These calculated values have been blurred a little, so none is exact.

The ΔE$_{seg}$ per defect obtained with approximate r²SCAN+rVV10 (VASP, on a learned potential's structure, coarse mesh) for the (11$\bar{2}$4) ruthenium grain boundary containing an interstitial sulfur impurity in cavity 2 is about -2.1 eV.
Based on approximate HSE06+SOC, the electron barrier from GaAs into AlAs$_{0.8125}$P$_{0.1875}$ for a GaAs/AlAs$_{1-x}$P$_x$ (x = 0.1875) heterostructure grown on GaAs(110) is estimated at about 0.16 eV.
With the approximate r²SCAN+rVV10 functional, the energy per unit area to separate the interface into unrelaxed slabs for 1L-WSe$_2$ on a Ni(100) electrode works out to 1.5 J m⁻².
Estimated Schottky barrier height for electrons for P42/mnm V8N(110) on Ima2 Ba2In2O5(100) (remark: this method failed a lab check: a barrier's change between two metals on one substrate) (approximate r²SCAN+rVV10 with HSE06 band edges): about -0.52 eV.
Method: approximate DFT-HSE06; property: donor level (1+/0) below E$_c$; structure: Cl on S's site next to Mo on W's site in 2H-WS2 (P63/mmc); value: 0.52 eV.
The short answer is that the approximate DFT-HSE06 metastable acceptor level (0/1-) below E$_c$ for Ge on Al's site next to Mg on Al's site in α-Al2O3 (R-3c) is 1.52 eV.
Checked the approximate r²SCAN+rVV10 with HSE06 band edges hole barrier from PbSe into Ta$_3$N$_5$ for Fm$\bar{3}$m PbSe(110)/Cmcm Ta$_3$N$_5$(001) and got 1.31 eV.
For a system consisting of Al on Zr's site next to Sc on Hf's site in HfZrO4 (Pc, an ordered alloy) (remark: Al_Zr–Sc_Hf(+2) can rearrange into a lower defect; the host may rearrange around Al_Zr–Sc_Hf(+2); the host may rearrange around Al_Zr–Sc_Hf(0); Al_Zr–Sc_Hf can rearrange into a lower defect), the approximate DFT-HSE06 transition level (2+/0) below E$_c$ is about 5.4 eV.
Approximate DFT-HSE06 | Li on Zn's site next to N on O's site in InGaZnO4 (P2/m, an ordered alloy) | binding energy of the complex (neutral defects, positive if bound) | about 0.4 eV
Our approximate DFT-r2SCAN estimate of the ΔE$_{seg}$ (deepest site) for F in Pd at 700 K is -0.82 eV.
The binding energy of the complex (neutral defects, positive if bound) that approximate DFT-HSE06 assigns to the $\mathrm{Zn_{Ga}}$-$\mathrm{O_{As}}$ associate in cubic gallium(III) arsenide is 1.4 eV.
For the binding energy of the complex (neutral defects, positive if bound) for the $\mathrm{Y_{Ge}}$-$\mathrm{Al_{Ge}}$ associate in quartz-type germanium oxide (remark: Al_Ge–Y_Ge can rearrange into a lower defect; Y_Ge can rearrange into a lower defect), the approximate DFT-HSE06 value is 1.72 eV.
Estimated vacancy formation energy E$_f$ for diffusion of Ni-site Cr via Ni vacancies in fcc nickel (Fm$\bar{3}$m) (approximate DFT-r2SCAN): about 1.90 eV.
Approximate HSE06+SOC | In0.75Al0.25P/In0.4375Ga0.5625As on In0.75Al0.25P(001) | electron barrier from In$_{0.75}$Al$_{0.25}$P into In$_{0.4375}$Ga$_{0.5625}$As | -0.67 eV
The approximate r²SCAN+rVV10 with HSE06 band edges value of the Schottky barrier height for holes for 1L-h-BN on a WSi$_2$(110) electrode is 3.1 eV.
